Estimates only: a machine-learned model predicted what each named method would give, and no value below is a calculation or measurement. Some random noise has been added.

In ML-estimated HSE06, the interstitial-to-cluster binding energy associated with the C2V cluster in Ge after capturing Ni at an interstitial site (remark: all defects neutral) is about 3.4 eV.
Method: ML-estimated HSE06; property: defect-pair binding energy; structure: H substituting for O immediately neighbouring a single Co interstitial in ZrO2 (remark: all defects neutral); value: 2.88 eV.
We report the ML-estimated HSE06 pair binding energy (neutral charge states, negative if unbound) for a complex of one O atom in an interstitial position and a single Mn interstitial at nearest-neighbour separation in WSe2 (P63/mmc) as 1.1 eV.
In ML-estimated r2SCAN, the interfacial work of separation (both surfaces relaxed, impurity retained by the one that binds it more strongly) associated with the Ir(111)-on-rock salt-type VN(001) interface carrying a sheet density of 8.7e14 O atoms per cm² (remark: not checked against measurements) is about 0.8 J/m².
For the nearest-neighbour pair of substitutional F on the Si site and one Pt atom in an interstitial position in Si, ML-estimated HSE06 gives the binding energy (cost of moving the two defects far apart, all species neutral) as 2.9 eV.
ML-estimated r2SCAN puts the segregation energy (best interface site versus semiconductor bulk, negative values favour pile-up) for the WSi2/Si(001) interface with an extra Zn atom between lattice sites (remark: an idealized interface) at -2.40 eV.
